ML-DFT (r2SCAN) gives CaSc4La4OV2 [P3m1, No. 156] a shear modulus of 22.2 GPa.